Learned estimates of DFT results for real and hypothetical materials (not simulated directly)

## SrZr(BO3)2 (R-3), at 300 K
ML-r2SCAN+rVV10 results
k_L (no isotope scattering): 5 W/(m·K)

## rhombohedral Ca3Co3PdO8 (R-3m), for T = 300 K
ML-r2SCAN+U results
k_L (no isotope scattering): 8 W/(m·K)

## CsLiZnS2 (P-1), temperature: 300
ML-r2SCAN results
directionally averaged lattice thermal conductivity κ_l at room temperature for a monoisotopic composition (Peierls–Boltzmann equation, r2SCAN): 1.3 W/(m·K)

## NaY9Ag3SbO18 (P2/c), at 300 K
ML-r2SCAN results
k_L (no isotope scattering): 2.8 W/(m·K)